Estimates, from a fitted model

> what's the room-temperature ML-estimated fundamental gap of DyIn3Bi2S9?
1.44 eV
> what's the room-temperature ML-estimated fundamental gap of AgIn0.91O2Sn0.09?
2.89 eV
> what's the room-temperature ML-estimated fundamental gap of CuGa0.7In0.3Se2 (copper gallium indium selenide)?
1.27 eV
> what's the room-temperature ML-estimated fundamental gap of As1 Cu1 Li1 O4?
3.08 eV